Machine-learning estimates for real and hypothetical materials (not simulated directly):

Calculations on Ca2YAgS4 (space group P2/m) with ML-DD-r2SCANH with spin-orbit coupling yield a predicted electronic band gap of 2.72 eV.
Calculations on BaAlCuPd (space group C2/m) with ML-HSE06 yield a predicted electronic band gap of 0.00 eV.
With ML-HSE06, we obtain for Cu2FeAlO5 (space group Pna2_1, orthorhombic) a predicted electronic band gap of 2.96 eV.
With ML-GW (G0W0@r2SCAN), we obtain for Li2HgPoTe3S (space group Cm, monoclinic) a predicted electronic band gap of 1.36 eV.
With ML-GW (G0W0@r2SCAN), we obtain for Ba2Nb6O15(SeO3)2 (space group C2/m, monoclinic) a predicted electronic band gap of 4.16 eV.
Calculations on BiGaSe (space group C2/m, monoclinic) with ML-HSE06 yield a predicted electronic band gap of 0.97 eV.
Calculations on Cs3PdCl5 (space group P4/mbm, tetragonal) with ML-HSE06 yield a predicted electronic band gap of 3.44 eV.
With ML-HSE06, we obtain for CsKSb2O4 (space group C2, monoclinic) a predicted electronic band gap of 3.36 eV.
With ML-HSE06, we obtain for PtZr2B2 (space group P-3m1, trigonal) a predicted electronic band gap of 0.00 eV.
With ML-HSEsol, we obtain for MgCdTeSe (space group R3m, rhombohedral) a predicted electronic band gap of 1.77 eV.
Calculations on BiGaO3 (space group Pnma, orthorhombic) with ML-DD-r2SCANH with spin-orbit coupling yield a predicted electronic band gap of 3.71 eV.
With ML-HSE06, we obtain for BeMnAl2O6 (space group P21/c) a predicted electronic band gap of 3.74 eV.
With ML-HSE06, we obtain for CdHgIn4Se8 (space group R3m, rhombohedral) a predicted electronic band gap of 0.36 eV.
Calculations on C8H7O2NiTe (space group P2_1/c, monoclinic) with ML-HSE06 yield a predicted electronic band gap of 2.72 eV.
Calculations on CsCuSnP16 (space group Pma2, orthorhombic) with ML-HSE06 yield a predicted electronic band gap of 2.02 eV.
With ML-HSE06, we obtain for Li2BeGeSe4 (space group I-42m, tetragonal) a predicted electronic band gap of 2.05 eV.
With ML-PBE0, we obtain for Ra16In8Ta7NbO48 (space group Fm-3m, cubic) a predicted electronic band gap of 5.88 eV.
With ML-HSE06, we obtain for Al2VTe4 (space group R-3m, rhombohedral) a predicted electronic band gap of 1.50 eV.
Calculations on MgCoMo3I2 (space group P1, triclinic) with ML-HSE06 yield a predicted electronic band gap of 0.00 eV.
Calculations on CrIn2SeI3Cl4 (space group P1, triclinic) with ML-HSE06 yield a predicted electronic band gap of 2.39 eV.
With ML-HSE06, we obtain for ZrAt2Br (space group Cmcm) a predicted electronic band gap of 0.20 eV.
With ML-HSE06, we obtain for La2YMgO5Cl (space group Pcca) a predicted electronic band gap of 5.14 eV.
Calculations on AgMnRuO6 (space group P4_2nm, tetragonal) with ML-HSE06 yield a predicted electronic band gap of 0.59 eV.
Calculations on Tl2MnTe2 (space group Ibam, orthorhombic) with ML-HSE06 yield a predicted electronic band gap of 1.55 eV.
Calculations on BeTiN2 (space group Pna2_1, orthorhombic) with ML-GW (G0W0@r2SCAN) yield a predicted electronic band gap of 3.80 eV.
Calculations on NH4(HF)4F (space group I41/a) with ML-HSE06+D3 yield a predicted electronic band gap of 9.93 eV.
With ML-HSE06, we obtain for Ba15Ga8Se24S4 (space group Pc, monoclinic) a predicted electronic band gap of 2.79 eV.
Calculations on Be3In2CoTeSe8 (space group P2_12_12_1, orthorhombic) with ML-HSE06+D3 yield a predicted electronic band gap of 1.22 eV.
Calculations on Rb2PbCd2Se4 (space group C2/m, monoclinic) with ML-HSE06 yield a predicted electronic band gap of 2.11 eV.
Calculations on Mg13Al2O16 (space group R-3m, rhombohedral) with ML-HSE06 yield a predicted electronic band gap of 6.51 eV.
Calculations on Li2MgAl3GeHO9 (space group P-1, triclinic) with ML-G0W0 with spin-orbit coupling yield a predicted electronic band gap of 8.03 eV.
Calculations on Al31Si2Sb15As16 (space group P1) with ML-HSEsol yield a predicted electronic band gap of 1.58 eV.